Approximate values from a learned model for known or invented materials (not simulated directly):

Calculations on Tl(S2)F [C2221] with ML-DFT (r2SCAN) yield a hole effective mass along the c axis of 1.1 m0.
Calculations on Cd2PuAsO6 [Amm2] with ML-DFT (r2SCAN) yield a hole effective mass along the c axis of 17 m0.
With ML-DFT (r2SCAN), we obtain for Ag3SrCd2F9 [P-3m1] a hole effective mass along the c axis of 10 m0.
Calculations on BeUO4 [R-3m] with ML-DFT (r2SCAN) yield a hole effective mass along the c axis of 2.0 m0.
With ML-DFT (r2SCAN), we obtain for Cu2HgGeS4 [I-42m] a hole effective mass along the c axis of 0.8 m0.
With ML-r2SCAN+U, we obtain for Ra3NiTa2O9 [P-3m1] a hole effective mass along the c axis of 3 m0.
With ML-DFT (r2SCAN), we obtain for Sr3ZnSb2O9 [P63/mmc] a hole effective mass along the c axis of 2.7 m0.
Calculations on SmB6O9(OH)3 [R3c] with ML-DFT (r2SCAN) yield a hole effective mass along the c axis of 9 m0.
With ML-r2SCAN+rVV10, we obtain for MnSr4Te5 [I4] a hole effective mass along the c axis of 0.9 m0.
Calculations on KPaV2O8 [P-3m1] with ML-DFT (r2SCAN) yield a hole effective mass along the c axis of 6 m0.
With ML-r2SCAN+U, we obtain for Li6Ni9(PO4)8 [P-1] a hole effective mass along the c axis of 8 m0.
Calculations on FrLi(ClO4)2 [R-3m] with ML-DFT (r2SCAN) yield a hole effective mass along the c axis of 11 m0.
With ML-r2SCAN+U, we obtain for NdCrO4 [I41/a] a hole effective mass along the c axis of 9 m0.
Calculations on N14H12CoF2O6 [P21/c] with ML-r2SCAN+rVV10 yield a hole effective mass along the c axis of 12 m0.
With ML-r2SCAN+rVV10, we obtain for Ca4TeS3 [R3m] a hole effective mass along the c axis of 5 m0.
Calculations on C10H8Cl2MnCo2 [Pban] with ML-r2SCAN+rVV10 yield a hole effective mass along the c axis of 4 m0.
With ML-r2SCAN+rVV10, we obtain for SrZn2As2 [Fddd] a hole effective mass along the c axis of 0.6 m0.
With ML-DFT (r2SCAN), we obtain for BaSr2Ca4IrO9 [P63mc] a hole effective mass along the c axis of 6 m0.
With ML-r2SCAN+rVV10, we obtain for Na3Sc3Cu2AgCl15 [P-1] a hole effective mass along the c axis of 11 m0.
With ML-DFT (r2SCAN), we obtain for InGa2N3 [Cmc21] a hole effective mass along the c axis of 1.6 m0.
Calculations on Y2MgSiSe4 [Pmn21] with ML-DFT (r2SCAN) yield a hole effective mass along the c axis of 1.2 m0.
With ML-r2SCAN+rVV10, we obtain for Ca2OI2 [Ibam] a hole effective mass along the c axis of 0.6 m0.
Calculations on K2CaYbP2 [P-4m2] with ML-r2SCAN+rVV10 yield a hole effective mass along the c axis of 49 m0.
Calculations on BaAuPuTe3 [Cmcm] with ML-r2SCAN+rVV10 yield a hole effective mass along the c axis of 1.0 m0.
With ML-DFT (r2SCAN), we obtain for Ca2OTe [P4/nmm] a hole effective mass along the c axis of 1.2 m0.
Calculations on CsYS2 [R-3m] with ML-r2SCAN+rVV10 yield a hole effective mass along the c axis of 4 m0.
Calculations on Ba3SrGe2 [Ibam] with ML-DFT (r2SCAN) yield a hole effective mass along the c axis of 0.3 m0.
With ML-DFT (r2SCAN), we obtain for Cs2AuC2 [P-3m1] a hole effective mass along the c axis of 0.3 m0.
With ML-DFT (r2SCAN), we obtain for PrInO4 [I41/amd] a hole effective mass along the c axis of 4 m0.
Calculations on KZnAsO4 [Pna21] with ML-DFT (r2SCAN) yield a hole effective mass along the c axis of 9 m0.
Calculations on potassium aluminum molybdate [P-3m1] with ML-DFT (r2SCAN) yield a hole effective mass along the c axis of 6 m0.
With ML-r2SCAN+rVV10, we obtain for RbVBr3Cl3 [Pnnm] a hole effective mass along the c axis of 1.9 m0.